{"formula": "VTe₂I₂ bilayer", "xc": "ML-r²SCAN+rVV10", "remark": "this method failed a lab check", "work of separation [J/m^2]": 0.236}
{"formula": "Ag2 Ga1 In1 Te4", "sg": "I-4, #82", "case": "O_Te defect", "xc": "ML-HSE06", "remark": "further charges may be stable", "(-/0) CTL above the VBM [eV]": 1.08}